Estimated by a model fitted to DFT

estimated r2SCAN+rVV10 gives hexagonal SrAg5(0001) on an orthorhombic InGaN2(010) [wurtzite (10-10)] substrate (remark: this method failed a lab check: work of separation) an interfacial work of separation of 1.98 J/m^2.

estimated r2SCAN+rVV10 predicts that I-42d ZnSnSb2(110) on F-43m ZnS(110) has an interfacial work of separation of 0.43 J/m^2.

estimated r2SCAN+rVV10 gives trigonal BeF2(10-11) on a cubic K2Pt(110) substrate an interfacial work of separation of 0.85 J/m^2.

estimated r2SCAN+rVV10 predicts that monoclinic AlNbO4(20-1) on a cubic MgS(100) substrate has an interfacial work of separation of 0.64 J/m^2.

estimated r2SCAN+rVV10 gives P63/mmc La(0001) on I4/m Ti5Se4(100) an interfacial work of separation of 1.6 J/m^2.

estimated r2SCAN+rVV10 predicts that cubic DyH2(111) on an orthorhombic Y3TaO7(110) substrate (remark: this method failed a lab check: work of separation) has an interfacial work of separation of 1.85 J/m^2.

estimated r2SCAN+rVV10 predicts that cubic YPt3(111) on a cubic VH2(111) substrate has an interfacial work of separation of 2.91 J/m^2.

estimated r2SCAN+rVV10 predicts that fcc Ni(111) on a cubic ErSb(100) substrate has an interfacial work of separation of 2.54 J/m^2.

estimated r2SCAN+rVV10 predicts that cubic Sc4C3(100) on a cubic NaF(100) substrate has an interfacial work of separation of 0.88 J/m^2.

estimated r2SCAN+rVV10 predicts that cubic ScS(100) on a monoclinic NbSe3(001) substrate has an interfacial work of separation of 1.15 J/m^2.

estimated r2SCAN+rVV10 gives Im-3m Ta(110) on P6/mmm YSi2(11-20) an interfacial work of separation of 3.35 J/m^2.

estimated r2SCAN+rVV10 predicts that tetragonal V5Si3(101) on a bcc Na(110) substrate has an interfacial work of separation of 1.39 J/m^2.

estimated r2SCAN+rVV10 predicts that trigonal BaMg2Sb2(0001) on a cubic CaO(100) substrate has an interfacial work of separation of 0.78 J/m^2.

estimated r2SCAN+rVV10 gives hexagonal Ta5N6(0001) on a hexagonal ScB2(10-11) substrate an interfacial work of separation of 3.03 J/m^2.

estimated r2SCAN+rVV10 gives orthorhombic ZrPtGe(001) on a monoclinic CuAl(10-1) substrate an interfacial work of separation of 3.49 J/m^2.

estimated r2SCAN+rVV10 predicts that Rh(111) on IrSi(011) (MnP structure) (remark: this method has passed no lab check, and failed one on pairs that react) has an interfacial work of separation of 3.97 J/m^2.

estimated r2SCAN+rVV10 gives cubic TmAu(110) on a C15 ScNi2(100) substrate an interfacial work of separation of 2.94 J/m^2.

estimated r2SCAN+rVV10 predicts that P63/mmc GaS(0001) on P-3m1 Nd2O2S(0001) has an interfacial work of separation of 0.36 J/m^2.

estimated r2SCAN+rVV10 predicts that P3121 IrGe4(0001) on P6/mmm YSi2(10-11) has an interfacial work of separation of 2.01 J/m^2.

estimated r2SCAN+rVV10 gives Imm2 Cu2GeTe3(010) on Fm-3m BaF2(111) (remark: this method failed a lab check: work of separation) an interfacial work of separation of 0.25 J/m^2.

estimated r2SCAN+rVV10 predicts that hexagonal Ta4AlC3(0001) on a tetragonal Hf2Ge(112) substrate has an interfacial work of separation of 4.27 J/m^2.

estimated r2SCAN+rVV10 gives I41/amd Sn(110) on P21/m ZrSe3(001) (remark: this method failed a lab check: work of separation) an interfacial work of separation of 0.49 J/m^2.

estimated r2SCAN+rVV10 gives hexagonal Ru(10-11) on a hexagonal ZnO(10-10) substrate (remark: this method failed a lab check: work of separation) an interfacial work of separation of 1.94 J/m^2.

estimated r2SCAN+rVV10 predicts that Fd-3m ScNi2(100) on Pnma PdSi(111) has an interfacial work of separation of 3.78 J/m^2.